Machine-learning estimates, not calculations

{"formula": "scheelite-type CaWO4(001)/spinel MgSc2S4(100) interface", "xc": "surrogate r2SCAN+rVV10", "separation work [J m-2]": 0.86}
{"formula": "Pd(111) deposited on B-terminated YB2(0001)", "xc": "surrogate r2SCAN+rVV10", "remark": "this method has passed no lab check, and failed one on pairs that react", "ideal work of separation (W_sep) [J m-2]": 4.94}
{"formula": "Pb(001) on MgCO3(10−14) (calcite structure)", "xc": "surrogate r2SCAN+rVV10", "remark": "this method failed a lab check: a work of adhesion's change between two substrates", "ideal work of separation (W_sep) [J m-2]": 0.32}
{"formula": "tetragonal Cr5B3(112)/tetragonal CrO2(110) interface", "xc": "surrogate r2SCAN+rVV10", "separation work [J m-2]": 3.39}
{"formula": "cubic V3Sn(100)/cubic ZrRu(100) interface", "xc": "surrogate r2SCAN+rVV10", "separation work [J m-2]": 4.59}
{"formula": "cubic RhSi(100)/tetragonal HgCdTe2(100) [zincblende (110)] interface", "xc": "surrogate r2SCAN+rVV10", "remark": "this method failed a lab check: work of separation", "separation work [J m-2]": 0.91}
{"formula": "hexagonal Cd(0001)/tetragonal BaCu2O2(100) interface", "xc": "surrogate r2SCAN+rVV10", "remark": "this method failed a lab check: work of separation", "separation work [J m-2]": 0.92}
{"formula": "Fd-3m LaNi2(100) on P63/mmc V2GaC(0001)", "xc": "surrogate r2SCAN+rVV10", "separation work [J m-2]": 3.73}
{"formula": "Imma Ca3GeO(121) on F-43m CdTe(100)", "xc": "surrogate r2SCAN+rVV10", "separation work [J m-2]": 1.05}
{"formula": "body-centered cubic Mo(100)/hexagonal MgB2(0001) interface", "xc": "surrogate r2SCAN+rVV10", "separation work [J m-2]": 5.77}
{"formula": "Cmcm Nb2B3(010) on Pm-3m LaZn(110)", "xc": "surrogate r2SCAN+rVV10", "separation work [J m-2]": 3.14}
{"formula": "face-centered cubic Ag(100)/hexagonal PtSb(10-10) interface", "xc": "surrogate r2SCAN+rVV10", "separation work [J m-2]": 1.4}
{"formula": "P63/mmc NiSb(10-10) on I-42m Cu2ZnGeS4(001)", "xc": "surrogate r2SCAN+rVV10", "remark": "this method failed a lab check: work of separation", "separation work [J m-2]": 0.64}
{"formula": "hexagonal CuS(0001)/hexagonal Cr2AlC(0001) interface", "xc": "surrogate r2SCAN+rVV10", "separation work [J m-2]": 4.22}
{"formula": "B2 TbZn(110)/ε-Ni3N(10-11) interface", "xc": "surrogate r2SCAN+rVV10", "separation work [J m-2]": 3.7}
{"formula": "orthorhombic CoGe2(201)/hexagonal HfB2(0001) interface", "xc": "surrogate r2SCAN+rVV10", "separation work [J m-2]": 4.65}